Values estimated by a neural network for materials that may not exist (not simulated directly).

ML-r2SCAN predicts that Ag$_2$PO$_4$ (Fddd, No. 70) has an interband contribution to ε$_2$ at 3 eV of 0.79.

ML-r2SCAN gives In$_2$Cu$_5$Sr (Immm, No. 71) an interband contribution to ε$_2$ at 3 eV of 6.21.